Estimates for ideal, clean interfaces

Within ML-estimated r2SCAN+rVV10, Pm-3m SrTl(110) on P-3m1 Nd2O2Se(0001) (remark: this method failed a lab check: work of separation) is found to have a work of separation per unit area of 0.8 J/m². Within ML-estimated r2SCAN+rVV10, rhombohedral Al4C3(0001) on top of GaSe(0001) (P6_3/mmc) is found to have a work of separation per unit area of 0.3 J/m². the Pd(001)/ilmenite-type MgTiO3(10−14) interface was studied in ML-estimated r2SCAN+rVV10 (remark: this method failed a lab check: a work of adhesion's change between two substrates), where its interface separation energy equals 1.1 J/m². tetragonal MoO2(100) on top of tetragonal Ba3SiO5(110) was studied in ML-estimated r2SCAN+rVV10 (remark: this method failed a lab check: work of separation), where its work of separation per unit area equals 1.6 J/m². rock-salt LiF(100) on top of antiperovskite Na3OCl(100) was studied in ML-estimated r2SCAN+rVV10, where its work of separation per unit area equals 0.5 J/m². Ibam V6Si5(010) on P63/mmc Hf(10-10) was studied in ML-estimated r2SCAN+rVV10, where its work of separation per unit area equals 4.4 J/m². cubic TiRu(110) on top of B2 TiTc(111) was studied in ML-estimated r2SCAN+rVV10, where its work of separation per unit area equals 4.5 J/m². hexagonal Ru(10-11) on top of tetragonal Ir3Si(101) was studied in ML-estimated r2SCAN+rVV10, where its work of separation per unit area equals 5.4 J/m². monoclinic ZrSe3(001) on top of zinc-blende ZnTe(110) was studied in ML-estimated r2SCAN+rVV10, where its work of separation per unit area equals 0.2 J/m². Within ML-estimated r2SCAN+rVV10, orthorhombic SrV2O6(100) on top of monoclinic V2O5(001) is found to have a work of separation per unit area of 0.3 J/m². Fm-3m Co(110) on P63/m Nb3Te4(10-10) was studied in ML-estimated r2SCAN+rVV10, where its work of separation per unit area equals 2.1 J/m². Within ML-estimated r2SCAN+rVV10, the NiAl(110)/Al-terminated aluminium diboride-type AlB2(0001) interface (remark: this method has passed no lab check, and failed one on pairs that react) is found to have an interface separation energy of 2.9 J/m². Within ML-estimated r2SCAN+rVV10, tetragonal AgAlS2(101) on top of tetragonal PdSe(001) is found to have a work of separation per unit area of 0.9 J/m². tetragonal TiAlN2(001) [rock salt (100)] on top of cubic KCl(100) was studied in ML-estimated r2SCAN+rVV10 (remark: this method failed a lab check: work of separation), where its work of separation per unit area equals 0.4 J/m². orthorhombic RuSb2(010) on top of orthorhombic RuAs2(101) was studied in ML-estimated r2SCAN+rVV10, where its work of separation per unit area equals 2 J/m². cubic YZn(111) on top of bcc Cs(111) was studied in ML-estimated r2SCAN+rVV10, where its work of separation per unit area equals 0.8 J/m². Within ML-estimated r2SCAN+rVV10, P6/mmm TiB2(10-12) on P-3m1 Mg3Sb2(10-11) (remark: this method failed a lab check: work of separation) is found to have a work of separation per unit area of 1.8 J/m². Within ML-estimated r2SCAN+rVV10, P63/mmc Hf(0001) on C2/m NbTe2(20-1) is found to have a work of separation per unit area of 2.1 J/m². Within ML-estimated r2SCAN+rVV10, tetragonal LaCuOSe(100) on top of hexagonal BeO(10-10) is found to have a work of separation per unit area of 1 J/m². wurtz-stannite Cu2ZnSiS4(110) on top of monoclinic As2Te3(100) was studied in ML-estimated r2SCAN+rVV10, where its work of separation per unit area equals 0.3 J/m². Within ML-estimated r2SCAN+rVV10, C15 PrMg2(110) on top of orthorhombic Rh2S3(010) (remark: this method failed a lab check: work of separation) is found to have a work of separation per unit area of 3.2 J/m². L12 ThRh3(100) on top of cubic SrCl2(110) was studied in ML-estimated r2SCAN+rVV10 (remark: this method failed a lab check: work of separation), where its work of separation per unit area equals 0.9 J/m². hexagonal SrPd5(10-10) on top of TaN(10-10) (P-62m) was studied in ML-estimated r2SCAN+rVV10, where its work of separation per unit area equals 4.3 J/m². Within ML-estimated r2SCAN+rVV10, hexagonal InN(10-10) on top of orthorhombic LaOS(110) is found to have a work of separation per unit area of 1.4 J/m². hexagonal Nb4AlC3(0001) on top of WC-type ZrTe(10-10) was studied in ML-estimated r2SCAN+rVV10, where its work of separation per unit area equals 2.3 J/m². perovskite YScO3(110) on top of rhombohedral Fe2O3(01-12) was studied in ML-estimated r2SCAN+rVV10, where its work of separation per unit area equals 2.1 J/m². Within ML-estimated r2SCAN+rVV10, F-43m BeS(110) on I-42d AgAlTe2(101) is found to have a work of separation per unit area of 0.3 J/m². Within ML-estimated r2SCAN+rVV10, cubic Mo3Si(100) on top of fcc Au(100) is found to have a work of separation per unit area of 3.2 J/m². Within ML-estimated r2SCAN+rVV10, Pmmn Cu3Sn(100) on P63/mmc Nd(0001) is found to have a work of separation per unit area of 2.4 J/m². Within ML-estimated r2SCAN+rVV10, antifluorite K2Te(110) on top of hexagonal Al5C3N(0001) is found to have a work of separation per unit area of 0.4 J/m². Fd-3m Lu2Sn2O7(110) on Fd-3m Ca2Ta2O7(110) was studied in ML-estimated r2SCAN+rVV10, where its work of separation per unit area equals 3.2 J/m². Within ML-estimated r2SCAN+rVV10, P6/mmm YbSi2(11-20) on I4/mmm Hf3Te2(001) is found to have a work of separation per unit area of 0.6 J/m².